Values estimated by a neural network

ML-r2SCANh run on BaGe3Nb4O17 in Cmcm (remark: without LO-TO splitting) finished: highest Γ-point phonon frequency = 970 cm-1
ML-PBE0 run on H12C9N2O5 in C2/c (remark: without LO-TO splitting) finished: highest Γ-point phonon frequency = 3469 cm-1
ML-r2SCAN+U run on AcCr₂F₆ in C2 (remark: without LO-TO splitting) finished: highest Γ-point phonon frequency = 487 cm-1
ML-r²SCAN run on Hg2B2TeSe3 in C2 (remark: without LO-TO splitting) finished: highest Γ-point phonon frequency = 640 cm-1
ML-r2SCAN+rVV10 run on Au₃Fr₂NpS₁₀Si₃ in Fmmm (remark: without LO-TO splitting) finished: highest Γ-point phonon frequency = 581 cm-1
ML-r2SCAN0 run on FeNi2Ir in P213 (remark: without LO-TO splitting) finished: highest Γ-point phonon frequency = 292 cm-1
ML-r2SCAN+rVV10 run on CsHgSe₃Y in Cmcm (remark: without LO-TO splitting) finished: highest Γ-point phonon frequency = 207 cm-1
ML-r2SCAN+rVV10 run on Ba4Sr8Ca3O15 in R32 (remark: without LO-TO splitting) finished: highest Γ-point phonon frequency = 499 cm-1
ML-r²SCAN run on NbO₄Tb in P2/c (remark: without LO-TO splitting) finished: highest Γ-point phonon frequency = 801 cm-1
ML-r²SCAN run on AlO₅Ti₂ in P1 (remark: without LO-TO splitting) finished: highest Γ-point phonon frequency = 790 cm-1
ML-PBEsol+U run on Fe₃H₆O₁₄Se₂Tl in C2 (remark: without LO-TO splitting) finished: highest Γ-point phonon frequency = 3642 cm-1
ML-r²SCAN run on Cu₂In₂MgSeTe₃ in R3̄m (remark: without LO-TO splitting) finished: highest Γ-point phonon frequency = 229 cm-1